Estimates for ideal, clean interfaces

{"formula": "cubic Laves phase MgCu2(111)/tetragonal WSi2(101) stack", "xc": "ML-predicted r2SCAN+rVV10", "work of separation (WoS) [J/m2]": 3.32}
{"formula": "hexagonal Nb2GaC(0001)/cubic LaRh2(111) stack", "xc": "ML-predicted r2SCAN+rVV10", "work of separation (WoS) [J/m2]": 3.38}
{"formula": "hexagonal Na3P(10-10)/antifluorite Na2O(111) stack", "xc": "ML-predicted r2SCAN+rVV10", "work of separation (WoS) [J/m2]": 0.36}
{"formula": "Cu(001) on Li2O(111) (antifluorite structure)", "xc": "ML-predicted r2SCAN+rVV10", "remark": "this method failed a lab check: a work of adhesion's change between two substrates", "interfacial cleavage energy [J/m2]": 0.66}
{"formula": "orthorhombic MgB4(101)/cubic BaS(100) stack", "xc": "ML-predicted r2SCAN+rVV10", "work of separation (WoS) [J/m2]": 1.33}
{"formula": "I-4 BAsO4(100) on I4/mmm Na4OI2(001)", "xc": "ML-predicted r2SCAN+rVV10", "work of separation (WoS) [J/m2]": 0.33}
{"formula": "Fm-3m Li2Se(111) on Fm-3m Na2Se(111)", "xc": "ML-predicted r2SCAN+rVV10", "work of separation (WoS) [J/m2]": 0.35}
{"formula": "Fm-3m TaN(100) on I4/mmm Gd2BiO2(101)", "xc": "ML-predicted r2SCAN+rVV10", "work of separation (WoS) [J/m2]": 1.52}
{"formula": "Ir(111) on TiAl-ended Ti3AlC(111) (antiperovskite structure)", "xc": "ML-predicted r2SCAN+rVV10", "remark": "this method has passed no lab check, and failed one on pairs that react", "interfacial cleavage energy [J/m2]": 5.86}
{"formula": "Pnma Bi2S3(100) on I-42d CuInSe2(110)", "xc": "ML-predicted r2SCAN+rVV10", "work of separation (WoS) [J/m2]": 0.39}
{"formula": "Pnma SrCaGe(101) on Fm-3m Ar(111)", "xc": "ML-predicted r2SCAN+rVV10", "work of separation (WoS) [J/m2]": 0.11}
{"formula": "tetragonal Hf3Te2(001)/D03 LaMg3(110) stack", "xc": "ML-predicted r2SCAN+rVV10", "work of separation (WoS) [J/m2]": 0.93}